Crystal & Functional & Remark & Density [g/cm³] \\
\hline
a-FeSiPN (atomic ratio Fe:Si:P:N = 56:9:22:13) & ML-r²SCAN & a learned potential made the glass & 6.14 \\